Neural-network predictions for real and hypothetical materials (not first-principles results).

Task: estimate the ML-r2SCAN result for a NiZn electrode on amorphous Al2O3 (remark: a learned potential made the glass; this method failed a lab check).
Answer: effective gate work function φ_m,eff 3.84 eV

Q: What does ML-r2SCAN give for a TaRu electrode on amorphous Al2O3 (remark: a learned potential made the glass; this method failed a lab check)?
A: The effective gate work function φ_m,eff is 4.09 eV.

Task: estimate the ML-r2SCAN result for a crystalline Mo3Ta electrode on amorphous Al2O3 (remark: a learned potential made the glass; this method failed a lab check).
Answer: effective gate work function φ_m,eff 4.19 eV

Q: What does ML-r2SCAN give for a Re3Sr electrode on amorphous HfO2 (remark: a learned potential made the glass; this method failed a lab check)?
A: The effective gate work function φ_m,eff is 3.29 eV.

Q: What does ML-r2SCAN give for a crystalline AuNb electrode on amorphous Al2O3 (remark: a learned potential made the glass; this method failed a lab check)?
A: The effective gate work function φ_m,eff is 4.33 eV.

Q: What does ML-r2SCAN give for a Ca3Mo electrode on amorphous ZrO2 (remark: a learned potential made the glass; this method failed a lab check)?
A: The effective gate work function φ_m,eff is 3.55 eV.

Task: estimate the ML-r2SCAN result for an YPt electrode on amorphous ZrO2 (remark: a learned potential made the glass; this method failed a lab check).
Answer: effective gate work function φ_m,eff 3.62 eV

Task: estimate the ML-r2SCAN result for a crystalline Hf3WC4 electrode on amorphous Al2O3, interfacial oxygen 7 nm⁻² (remark: a learned potential made the glass; this method failed a lab check).
Answer: effective gate work function φ_m,eff 4.21 eV

Q: What does ML-r2SCAN give for a CdZr electrode on amorphous ZrO2 (remark: a learned potential made the glass; this method failed a lab check)?
A: The effective gate work function φ_m,eff is 3.70 eV.

Q: What does ML-r2SCAN give for a crystalline Ru3Ti electrode on amorphous HfO2 (remark: a learned potential made the glass; this method failed a lab check)?
A: The effective gate work function φ_m,eff is 4.26 eV.

Q: What does ML-r2SCAN give for a crystalline Ti3ScC4 electrode on amorphous ZrO2 (remark: a learned potential made the glass; this method failed a lab check)?
A: The effective gate work function φ_m,eff is 3.63 eV.

Task: estimate the ML-r2SCAN result for crystalline VWN2 on amorphous HfO2 (remark: a learned potential made the glass; this method failed a lab check).
Answer: effective gate work function φ_m,eff 3.91 eV